Surrogate-model predictions

| compound | functional | remark | work of separation W_sep [J m⁻²] |
|---|---|---|---|
| FeSi-type CoSi(001)–Bi(0001) interface | estimated r2SCAN+rVV10 | this method has passed no lab check, and failed one on pairs that react | 1.02 |
| Ti-terminated 211 MAX-type Ti2AlN(0001)–Ni(001) interface | estimated r2SCAN+rVV10 | this method has passed no lab check, and failed one on pairs that react | 5.88 |
| orthorhombic CaSO4(001) deposited on monazite NdPO4(001) | estimated r2SCAN+rVV10 | - | 0.82 |
| monoclinic BiO2(100) deposited on rhombohedral Bi2Te2Se(0001) | estimated r2SCAN+rVV10 | - | 0.23 |
| orthorhombic TiSi(110) deposited on CsCl-type LiTl(100) | estimated r2SCAN+rVV10 | - | 1.52 |
| MnP-type IrSi(011)–Nb(110) interface | estimated r2SCAN+rVV10 | this method has passed no lab check, and failed one on pairs that react | 4.2 |
| P42/mnm Ti2N(110) on Pnma Ca3SiO(100) | estimated r2SCAN+rVV10 | this method failed a lab check: work of separation | 1.96 |
| Fm-3m Al(110) on I4mm Pb2ZrTiO6(110) [perovskite (100)] | estimated r2SCAN+rVV10 | this method failed a lab check: work of separation | 1.55 |